Properties predicted by machine learning for materials that may not exist:

ML-DFT-r2SCAN gives LuAlCu<sub>2</sub>SnIr (space group Cm) a Debye temperature of 285 K.
ML-DFT-r2SCAN predicts that TiV<sub>6</sub>Ga<sub>2</sub> (space group C2/m) has a tensile modulus of 178 GPa.
ML-DFT-r2SCAN gives YGaSi<sub>6</sub>S<sub>12</sub> (space group P2/m) (T = 300 K) a frequency at which the normalised accumulated lattice thermal conductivity reaches 90% of 202 1/cm.
ML-r2SCAN+U gives Rb17Fe5S16 (space group Cm) a magnetic polarization J of 0.05 T.
ML-DFT-r2SCAN gives Pt<sub>4</sub>Ru (space group Fdd2) an ε<sub>2</sub>^inter(0.5 eV) of 229.
ML-DFT-r2SCAN gives Yb<sub>2</sub>Cu<sub>7</sub>Al (space group P-4m2) a reflectance at a wavelength of 650 nm of 77 %.
ML-r2SCAN+U gives MgMnWO<sub>6</sub> (space group F-43m) an estimated minimum direct energy gap of 1.7 eV.
ML-DFT-r2SCAN predicts that Zn<sub>2</sub>TiN<sub>3</sub> (space group Cmc2<sub>1</sub>) has a single-crystal elastic constant C66 of 45 GPa.